Rough figures, taken from calculations and perturbed at random.

Our approximate r²SCAN estimate of the ΔE_m ([1 0 0] direction) for B_i migration in polar orthorhombic HfO2 (Pca2_1, q = -1) is 1.5 eV.
Result for Pd3S(110) (Cmcm) on a MgAl2O4(110) (Fd-3m) substrate (remark: this method failed a lab check: a barrier's change between two metals on one substrate), approximate r2SCAN+rVV10 with HSE06 band edges level, Schottky barrier Φ_p: 3.52 eV.
Entry for the S_O-In_Ga complex in β-Ga2O3: approximate r²SCAN E(d = 4.4 Å) − E(nearest pair) for q = 0 (lowest found) = about -0.1 eV.
Approximate r2SCAN+rVV10 with HSE06 band edges Schottky barrier Φ_n for TiN(100) (Fm-3m) on a Sr2TiO4(001) (I4/mmm) substrate (remark: this method failed a lab check: a barrier's change between two metals on one substrate): about -0.01 eV.
The entry for TiSi/Si(111), with La segregated at the interface (remark: this method failed its lab check) records the approximate r2SCAN with HSE06 band edges Schottky barrier Φ_p as about 0.66 eV.
Approximate r2SCAN+rVV10 with HSE06 band edges puts the conduction band lineup (GaGeTe measured from GaS) for GaGeTe/GaS bilayer at -0.5 eV.
Entry for Se for Si in plane 2 (site 2, with 4 Si as neighbours) at a contact of amorphous Pt0.50Si0.50 on Si, sample 4: approximate HSE06 with spin–orbit coupling segregation energy E_seg from the bulk = -1.51 eV.
The entry for Al dissolved in Co (hcp) at 800 K records the approximate r²SCAN segregation energy at the most favorable site as about -0.2 eV.
We report the approximate HSE metastable ε(+1/0) − E_v for the v_Hf-Nb_Hf complex in m-HfO2 (remark: the host may rearrange around Nb_Hf–v_Hf(+1); the host may rearrange around Nb_Hf–v_Hf(0); Nb_Hf–v_Hf can rearrange into a lower defect) as 1.6 eV.
